Learned estimates of DFT results for real and hypothetical materials (not calculations):

Calculations on the yttrium platinum gallium boride Y$_{2}$Pt$_{6}$GaB (R$\bar{3}$m, rhombohedral) with ML-r2SCAN yield a longitudinal wave speed c$_{L}$ of 4.2 km/s.
Calculations on Ta2InSe (P63/mmc) with ML-r2SCAN yield a longitudinal wave speed c$_{L}$ of 3.9 km/s.
Calculations on the scandium copper germanide ScCu$_{2}$Ge$_{2}$ (I4/mmm, tetragonal) with ML-r2SCAN yield a longitudinal wave speed c$_{L}$ of 5.3 km/s.
With ML-r2SCAN, we obtain for YHf3Si10 (P-62m) a longitudinal wave speed c$_{L}$ of 6.0 km/s.
Calculations on Ag₂DyTe₃ (Cc, No. 9) with ML-r2SCAN+rVV10 yield a longitudinal wave speed c$_{L}$ of 2.9 km/s.
With ML-r2SCAN+rVV10, we obtain for Pr$_{2}$Sr$_{2}$O$_{2}$Se$_{3}$ (P1, triclinic) a longitudinal wave speed c$_{L}$ of 4.2 km/s.
Calculations on WSrO$_{2}$F (P1, triclinic) with ML-r2SCAN yield a longitudinal wave speed c$_{L}$ of 5.1 km/s.
With ML-r2SCAN+rVV10, we obtain for LiAsSe$_{2}$ (Cc, monoclinic) a longitudinal wave speed c$_{L}$ of 3.2 km/s.